ZnGaPS (R3m, No. 160), (11-20) face by ML-r2SCAN+rVV10 => ionization potential 5.86 eV
MgV$_{2}$O$_{6}$ (magnesium metavanadate) (P6$_{3}$/mcm, No. 193), (10-12) face by ML-r2SCAN meta-GGA => ionization potential 8.09 eV
Rb2CeNi3S6 (Fmmm), (117) surface by ML-r2SCAN meta-GGA => ionization potential 4.36 eV
BaAs$_{2}$Se$_{4}$ (P2$_{1}$/c, No. 14), (10-1) face by ML-r2SCAN meta-GGA => ionization potential 4.97 eV
KSbO3 (R-3), (10-11) surface by ML-r2SCAN+rVV10 => ionization potential 5.66 eV
In2SnSe (I-42d), (110) surface by ML-r2SCAN+rVV10 => ionization potential 4.72 eV
CdS (cadmium monosulfide) (Fm-3m, No. 225), (100) face by ML-r2SCAN+U+rVV10 => ionization potential 5.52 eV
Mg$_{8}$In$_{6}$O$_{17}$ (C2/m, No. 12), (010) face by ML-r2SCAN meta-GGA => ionization potential 5.58 eV